ML estimates for known or invented materials (not simulated directly)

Task: estimate the ML-r²SCAN result for CaMg<sub>7</sub>Cr<sub>4</sub>S<sub>14</sub> (Cmmm).
Answer: shear modulus 50 GPa

Task: estimate the ML-r2SCAN+U result for MnMgS<sub>3</sub> (P6<sub>3</sub>/mmc).
Answer: shear modulus 23.9 GPa

Task: estimate the ML-r²SCAN result for trigonal KTi9Ta3Zn8O6 (P31m).
Answer: shear modulus 50 GPa

Task: estimate the ML-r²SCAN result for MgClF (P-4m2).
Answer: shear modulus 21.5 GPa

Q: What does ML-r²SCAN give for ScMgCo<sub>4</sub> (F-43m)?
A: The shear modulus is 38.6 GPa.

Q: What does ML-r2SCAN+U give for Li<sub>2</sub>NbCuNi<sub>3</sub>O<sub>10</sub> (P2<sub>1</sub>)?
A: The shear modulus is 67 GPa.

Task: estimate the ML-r²SCAN result for C<sub>2</sub>SbTe (C2/m).
Answer: shear modulus 19.7 GPa

Task: estimate the ML-r²SCAN result for Ba<sub>2</sub>B<sub>3</sub> (I-43d).
Answer: shear modulus 14.2 GPa

Task: estimate the ML-r2SCAN+rVV10 result for BaScAgS<sub>3</sub> (Cmcm).
Answer: shear modulus 32.0 GPa

Task: estimate the ML-r²SCAN result for ordered Mg<sub>0.5</sub>Zn<sub>0.5</sub>Au (P6<sub>3</sub>/mmc).
Answer: shear modulus 31.0 GPa

Q: What does ML-r²SCAN give for Hf<sub>4</sub>AlGeN<sub>2</sub> (P-6m2)?
A: The shear modulus is 106 GPa.

Q: What does ML-r2SCAN+rVV10 give for Eu<sub>3</sub>Ti<sub>2</sub>Mn<sub>3</sub>Pb<sub>2</sub>C<sub>6</sub>O<sub>24</sub> (R-3)?
A: The shear modulus is 36.1 GPa.